Machine-learning estimates, not calculations

formula, system, method, migration barrier [eV]
4H-SiC, "vacancy-mediated vanadium diffusion on the Si sublattice, q=0", ML-estimated r2SCAN, 4.89